# Machine-learning estimates for possibly hypothetical materials

Mn7Fe (P4/mmm) by ML-r2SCAN → interband ε2 (0.5 eV) 44.5
TiS4B (P6/mmm) by ML-r2SCAN → interband ε2 (0.5 eV) 5.1
Mg4AuGe (R-3m) by ML-r2SCAN → interband ε2 (0.5 eV) 49
Y4GaZn3 (Pmm2) by ML-r2SCAN → interband ε2 (0.5 eV) 55
As2Ir3Ru3 (I4) by ML-r2SCAN → interband ε2 (0.5 eV) 86
CoNi6Sn (I4/m) by ML-r2SCAN → interband ε2 (0.5 eV) 88
ordered Ba0.5Sr0.5V2 (F-43m) by ML-r2SCAN → interband ε2 (0.5 eV) 53
Y3SrNi (P2/m) by ML-r2SCAN → interband ε2 (0.5 eV) 58